## Sr2Zr4Cu11Ge (space group P4/mmm, No. 123)
ML-r²SCAN results
v_m: 2.54 km/s

## MnPt3O8 (space group R-3m)
ML-r²SCAN results
v_m: 2.65 km/s

## LiCaMnCr3Te6 (space group P3)
ML-r²SCAN results
v_m: 2.30 km/s

## La3Y5Pd4 (space group P4/mmm)
ML-r²SCAN results
v_m: 2.01 km/s

## Sc4NiPd2Zn (space group R-3m, No. 166)
ML-r²SCAN results
v_m: 2.82 km/s

## BaNi2As2 (space group I4/mmm, No. 139)
ML-r²SCAN results
v_m: 2.40 km/s

## Y6Bi2Ru3S15O3 (space group P21/c, No. 14)
ML-r²SCAN results
v_m: 3.17 km/s

## Ti2Nb3 (space group I4/mmm, No. 139)
ML-r²SCAN results
v_m: 2.13 km/s